These calculated values have been blurred a little, so none is exact

We ran approximate HSE06 on a F substitutional on O adjacent to a Sr substitutional on Hf in o-HfO₂ in #29 (remark: the host may rearrange around F_O–Sr_Hf(+1)) and found that its binding energy (positive if they attract) (F_O(+1) + Sr_Hf(0) → F_O–Sr_Hf(+1)) is 0.31 eV.